Learned estimates of DFT results for materials that may not exist (not calculations).

When amorphous As<sub>37</sub>S<sub>32</sub>Ge<sub>31</sub> is calculated with ML-r2SCAN meta-GGA (remark: a learned potential made the glass), the dielectric constant κ (static) is 13.6.

When GaSb/MgS on GaSb(001) is calculated with ML-HSE06+SOC (remark: this method failed a lab check), the conduction band offset (second layer relative to the first layer) is 0.38 eV.